Surrogate-model predictions

{"compound": "hexagonal chromium antimonide (10-10) on top of cubic SrPd2(100)", "method": "surrogate r²SCAN+rVV10", "work of separation [J/m²]": 1.9}
{"compound": "gallium phosphate (01−12)–niobium(110) interface", "method": "surrogate r²SCAN+rVV10", "remark": "this method failed a lab check: a work of adhesion's change between two substrates", "work of separation [J/m²]": 2.3}
{"compound": "monoclinic yttrium disilicate (110) on top of cubic lead selenide (110)", "method": "surrogate r²SCAN+rVV10", "work of separation [J/m²]": 0.5}
{"compound": "cubic niobium carbide (100) on top of B2 YAg(100)", "method": "surrogate r²SCAN+rVV10", "work of separation [J/m²]": 2.8}
{"compound": "cubic barium zirconate (110) on top of orthorhombic calcium metaborate (001)", "method": "surrogate r²SCAN+rVV10", "work of separation [J/m²]": 1}
{"compound": "potassium tantalate (110)–calcium(001) interface", "method": "surrogate r²SCAN+rVV10", "remark": "this method failed a lab check: a work of adhesion's change between two substrates", "work of separation [J/m²]": 1.4}
{"compound": "L10 platinum manganese (101) on top of monoclinic indium germanate (110)", "method": "surrogate r²SCAN+rVV10", "remark": "this method failed a lab check: work of separation", "work of separation [J/m²]": 1.6}
{"compound": "orthorhombic dimolybdenum carbide (010) on top of hexagonal Nb4AlC3(0001)", "method": "surrogate r²SCAN+rVV10", "work of separation [J/m²]": 4.8}
{"compound": "α-Th(100) on top of tetragonal dimolybdenum boride (001)", "method": "surrogate r²SCAN+rVV10", "work of separation [J/m²]": 3.3}
{"compound": "Im-3m Ta(100) on P6/mmm La10Si8O3(10-10)", "method": "surrogate r²SCAN+rVV10", "work of separation [J/m²]": 2.9}
{"compound": "fcc palladium(100) on top of orthorhombic scandium monosilicide (111)", "method": "surrogate r²SCAN+rVV10", "work of separation [J/m²]": 4.3}
{"compound": "orthorhombic strontium zirconate (101) on top of cubic lithium sulfide (110)", "method": "surrogate r²SCAN+rVV10", "work of separation [J/m²]": 1.2}